Within ML-r2SCAN+rVV10, ordered Hf2Si0.5Sn0.5O6 (space group No. 1) is found to have an enthalpy of formation of -3.36 eV atom⁻¹.
Na3Ce3CrO8 (space group No. 166) was studied in ML-r2SCAN+U, where its enthalpy of formation equals -2.91 eV atom⁻¹.
Y12Ru6In (space group No. 204) was studied in ML-r²SCAN, where its enthalpy of formation equals -0.30 eV atom⁻¹.
Sr3S2Br2 (space group P-1) was studied in ML-r2SCAN+rVV10, where its enthalpy of formation equals -2.40 eV atom⁻¹.
Within ML-r²SCAN, CaAl4AgPd2Pt2 (space group R-3m) is found to have an enthalpy of formation of -0.83 eV atom⁻¹.
Within ML-r2SCAN+U, Sc2MoO6 (space group C2/c) is found to have an enthalpy of formation of -3.06 eV atom⁻¹.
Within ML-r²SCAN, Ba4Sr3P6Pb3Au4 (space group No. 15) is found to have an enthalpy of formation of -0.96 eV atom⁻¹.
Tl2MgO4 (space group No. 227) was studied in ML-HSE06, where its enthalpy of formation equals -1.17 eV atom⁻¹.
Within ML-r2SCAN+rVV10, EuGd2Te4 (space group No. 10) is found to have an enthalpy of formation of -1.74 eV atom⁻¹.
Within ML-r2SCAN+rVV10, Ga3FeCu4Pd16 (space group No. 12) is found to have an enthalpy of formation of -0.29 eV atom⁻¹.
K3Ce2NdSe6 (space group C2/m) was studied in ML-r²SCAN, where its enthalpy of formation equals -2.04 eV atom⁻¹.
ZrV2GaTc2Ni2 (space group P-6c2) was studied in ML-r²SCAN, where its enthalpy of formation equals -0.32 eV atom⁻¹.